Machine-learning estimates, not calculations

| crystal | functional | remark | work of separation [J/m^2] |
|---|---|---|---|
| Pm-3m YZn(110) on I-42d ZnSnAs2(110) | ML-estimated r2SCAN+rVV10 | this method failed a lab check: work of separation | 1.91 |
| CrB4(101)/LaMg(110) | ML-estimated r2SCAN+rVV10 | - | 3.06 |
| Pd4S(100)/SrCN2(01-12) | ML-estimated r2SCAN+rVV10 | this method failed a lab check: work of separation | 1.16 |
| Zn(0001)/LaN(100) | ML-estimated r2SCAN+rVV10 | this method failed a lab check: work of separation | 1.25 |